{"formula": "P4/mmm CoPt(001) on P-4m2 InGaP2(100) [zincblende (110)]", "xc": "ML-r2SCAN+rVV10 with HSE06 band edges", "remark": "this method failed a lab check", "electron Schottky barrier [eV]": 0.83}
{"formula": "WSi2(001) [I4/mmm]/HfZrO4(001) [P-1] [baddeleyite (001)] contact", "xc": "ML-r2SCAN+rVV10 with HSE06 band edges", "remark": "this method failed a lab check", "electron Schottky barrier [eV]": 1.16}
{"formula": "Fm-3m TbAs(100) on Cmce P(010)", "xc": "ML-r2SCAN+rVV10 with HSE06 band edges", "remark": "this method failed a lab check; 4f levels left out", "electron Schottky barrier [eV]": 0.12}
{"formula": "LaNi2(111) [Fd-3m]/ZnO(0001)A [P63mc] contact", "xc": "ML-r2SCAN+rVV10 with HSE06 band edges", "remark": "this method failed a lab check", "electron Schottky barrier [eV]": -0.02}